Crystal, Space group, Theory, Result
Ta(110) bonded to BeAl₂O₄(101) (olivine type), -, ML-r2SCAN+rVV10 with HSE06 band edges, Schottky barrier to the conduction band 4.0 eV
La₆SbTe₃S₂(100) surface, "C2/m, no. 12", an ML model of the study of adsorption in HSE06+D4 (starting from r2SCAN's structures), CO adsorption energy (HSE06+D4) -1.0 eV